compound; symmetry; theory; bulk over shear modulus
rhombohedral Zr3PtSc; R3m, no. 160; ML-r²SCAN; 2.22